| Crystal | Symmetry | Case | Method | Remark | Result |
|---|---|---|---|---|---|
| Y12Ga3B | Pmmm | - | ML-DFT-r2SCAN | - | predicted band gap E_g 0.0 eV |
| La6Co2Pt(0001) surface | P-31m | - | ML-r²SCAN+rVV10 | - | surface energy per unit area 0.6 J m⁻² |
| Ni2Cu3O5 | Cmmm | Ni migration by the interstitial mechanism, charge: 2, path: the easiest | ML-HSE06 on a learned potential's paths | - | migration energy barrier 0.9 eV |
| TiO2(001) (brookite structure) with a Be(0001) overlayer | - | - | ML-r²SCAN+rVV10 | this method failed a lab check | interfacial work of separation 1.1 J m⁻² |
| amorphous Nb2O5-SiO2-Ga2O3 (36.1 mol% SiO2 and 17.2 mol% Ga2O3, balance Nb2O5) | - | - | ML-r²SCAN+rVV10 | a learned potential made the glass | gravimetric density 3.8 g/cc |
| TaV3(PO4)6 | P1 | - | ML-r²SCAN+U | - | hole mass 20 m0 |
| BaHgGeSe4 | Ama2 | - | ML-DFT-r2SCAN | - | clamped-ion permittivity ε_∞ computed with the r2SCAN functional 6.4 |
| Si2Ni2Ge4Pd2Pt | P4mm | - | ML-DFT-HSE06 | - | predicted band gap E_g 0.0 eV |
| rhombohedral Bi4Se3(0001) on top of tetragonal Ca4Bi2O(001) | - | - | ML-r²SCAN+rVV10 with HSE06 band edges | this method failed a lab check | Schottky barrier to the conduction band 1.2 eV |
| CaIn2Te4 | I4/m | - | ML-r²SCAN+rVV10 | - | shear modulus 12 GPa |
| amorphous Ga51Ge37Si12 | - | - | ML-r²SCAN+D3 | a learned potential made the glass | predicted E_g excluding tail states 1.6 eV |
| Ca3LaMg21B7Sb24 | P63/m | temperature: 300 | ML-r²SCAN+rVV10 | - | isotope-pure κ_ph at T = 300 K, averaged over directions (BTE, r2SCAN) 1.0 W m⁻¹ K⁻¹ |
| Be2InSbN4 | P-1 | - | ML-HSE06 with spin-orbit coupling where it matters, over all directions | - | average electron effective mass 0.27 m0 |
| CaLaSc3 | Cmcm | - | ML-DFT-r2SCAN | - | ΔH_f 0.1 eV/atom |
| La2GeTe4 | Pbam | - | ML-r²SCAN+rVV10 | - | hole mass 0.6 m0 |
| Ni3Zn on amorphous SiO2 | - | - | ML-DFT-r2SCAN | a learned potential made the glass; this method failed a lab check | effective work function 4.2 eV |
| Ba3Hf2Se7 | I4/mmm | - | ML-DFT-r2SCAN | - | ΔH_f -2.0 eV/atom |
| Ba8CeCa2 | C2/m | - | ML-DFT-r2SCAN | - | plasma energy ħω_p 1.0 eV |
| AgCrSnS3 | Cmcm | S vacancy | ML-DD-RSH-CAM | further charges may be stable | (0/−) level relative to the valence band maximum 1.0 eV |
| NiGeSeO6 | P42nm | - | ML-DFT-r2SCAN | - | bulk modulus 218 GPa |
| ZnFeON | Pca21 | O on the N site | ML-r²SCAN with HSE06 band edges | further charges may be stable | (+/0) level relative to the valence band maximum 2.4 eV |
| Ti/c-BN(110) stack | - | - | ML-r²SCAN with HSE06 band edges | this method failed a lab check | Schottky barrier to the conduction band 3.5 eV |
| LiCrN2 | R3m | neutral N vacancy, N-rich | ML-DFT-r2SCAN | - | ΔE_f 0.1 eV |
| Mn2Cd4Ge2Te3Se5 | P3m1 | - | ML-DFT-r2SCAN | - | shear modulus 15 GPa |